ML-r2SCAN+rVV10 gives a Hf(0001) coating on Na₂O(111) (remark: this method failed a lab check) an ideal work of separation of 0.54 J m-2.
ML-r2SCAN+rVV10 predicts that a Ca(001) coating on layered boron nitride-structured BN(0001) (remark: this method failed a lab check) has an ideal work of separation of 0.27 J m-2.
ML-r2SCAN+rVV10 gives a Co(0001) coating on Re-terminated ReB₂(0001) (remark: this method failed a lab check) an ideal work of separation of 5.03 J m-2.
ML-r2SCAN+rVV10 predicts that a Ta(110) coating on Mo-terminated MoC(0001) (remark: this method failed a lab check) has an ideal work of separation of 5.33 J m-2.
ML-r2SCAN+rVV10 predicts that a La(111) coating on Mo-terminated Mo₂B(001) (remark: this method failed a lab check) has an ideal work of separation of 3.11 J m-2.
ML-r2SCAN+rVV10 predicts that a V(110) coating on Al-terminated AlB₂(0001) (remark: this method failed a lab check) has an ideal work of separation of 4.71 J m-2.
ML-r2SCAN+rVV10 gives a Mg(0001) coating on ScB₂(101̄1) (remark: this method failed a lab check) an ideal work of separation of 1.84 J m-2.
ML-r2SCAN+rVV10 predicts that Ba(110) on La-ended La2SiO5(010) (X1 oxyorthosilicate structure) (remark: this method failed a lab check) has an ideal work of separation of 0.89 J m-2.
ML-r2SCAN+rVV10 predicts that an Ag(001) coating on TiN(001) (remark: this method failed a lab check) has an ideal work of separation of 1.36 J m-2.
ML-r2SCAN+rVV10 gives an Au(111) coating on NiSi(111) (remark: this method failed a lab check) an ideal work of separation of 2.46 J m-2.
ML-r2SCAN+rVV10 predicts that a Rh(001) coating on Al-terminated Ti₃AlC₂(0001) (remark: this method failed a lab check) has an ideal work of separation of 5.33 J m-2.
ML-r2SCAN+rVV10 predicts that Ag(001) on MgTiO3(10−14) (ilmenite structure) (remark: this method failed a lab check) has an ideal work of separation of 0.73 J m-2.